Surrogate-model predictions

{"compound": "I-43d Cu15Si4 (110) on Fm-3m Rh (100)", "method": "ML-estimated r2SCAN+rVV10", "interfacial work of separation [J m⁻²]": 4.32}
{"compound": "P-62m Pt2Ge(10-10) on Pm-3m NdCd(110)", "method": "ML-estimated r2SCAN+rVV10", "interfacial work of separation [J m⁻²]": 3.38}
{"compound": "I4/mmm SnF4 (001) on Fd-3m C (100)", "method": "ML-estimated r2SCAN+rVV10", "interfacial work of separation [J m⁻²]": 0.3}
{"compound": "I4/mmm TiH2 (112) on P63/mmc Hf2S (0001)", "method": "ML-estimated r2SCAN+rVV10", "interfacial work of separation [J m⁻²]": 2.65}
{"compound": "Fm-3m ScB12 (110) on Pm-3m YMg (110)", "method": "ML-estimated r2SCAN+rVV10", "interfacial work of separation [J m⁻²]": 3.97}
{"compound": "Pm-3m ScAl3 (111) on Fm-3m Rb2Se (111)", "method": "ML-estimated r2SCAN+rVV10", "remark": "this method failed a lab check: work of separation", "interfacial work of separation [J m⁻²]": 0.57}
{"compound": "P-6m2 ZrTe (11-20) on Fm-3m PbTe (110)", "method": "ML-estimated r2SCAN+rVV10", "remark": "this method failed a lab check: work of separation", "interfacial work of separation [J m⁻²]": 1.11}
{"compound": "P63/mmc Nb2AlC (0001) on Fd-3m YRh2 (100)", "method": "ML-estimated r2SCAN+rVV10", "interfacial work of separation [J m⁻²]": 4.36}
{"compound": "R-3c LaCuO3 (01-12) on Fm-3m CaO (100)", "method": "ML-estimated r2SCAN+rVV10", "remark": "this method failed a lab check: work of separation", "interfacial work of separation [J m⁻²]": 1.15}
{"compound": "Im-3m W (100) on P4/nmm SnO (001)", "method": "ML-estimated r2SCAN+rVV10", "remark": "this method failed a lab check: work of separation", "interfacial work of separation [J m⁻²]": 1.56}
{"compound": "I4/mcm Mo5Si3 (110) on Fm-3m BaF2 (110)", "method": "ML-estimated r2SCAN+rVV10", "remark": "this method failed a lab check: work of separation", "interfacial work of separation [J m⁻²]": 0.75}
{"compound": "P4/mmm TiAl (101) on P63/mmc Dy (10-10)", "method": "ML-estimated r2SCAN+rVV10", "interfacial work of separation [J m⁻²]": 2.55}